Surrogate-model predictions

According to ML-HSE, substitutional fluorine on the oxygen site neighboring substitutional lithium on the hafnium site in hafnium oxide HfO2 (Pca2_1) has an association energy (energy released on pairing) for neutral defects of 5.4 eV.